Estimates, from a fitted model

Columns: ML-estimated T_m [K]; ML-estimated Young's modulus [GPa]; ML-estimated volume per atom [Å³/atom]
LiBr0.04Cl0.96 | 860 49.9 17.4
Hf2Ag | 1700 138 20
ZnTe2 | 980 58 28
MgSnP2 | 1200 74 25
Rb3NbS4 | 1100 19.5 32
Pb0.73Cd0.27F2 | 1000 62 15.8
Pd3S (Pm-3n) | 1200 101 15.0
MnPb3 | 690 39.0 26
GaFeRh2 | 1600 190 13.4
Cs3YbF6 | 1200 39.3 23
LaTa2ScBi6O17 | 1500 122 14.4
Ba5CaO6 (C2/m) | 2000 102 19.8
CsCaCdI5 | 770 14.7 44
MoH2 | 1100 208 7.0
ZrF2 | 1400 106 13.1
AlNa(PS3)2 | 840 32.2 22